Machine-learning estimates, not calculations

a RbTmO2 (0001)/RbDyO2 (10-14) stack was studied in estimated r2SCAN+rVV10, where its interface separation energy equals 0.26 J m⁻².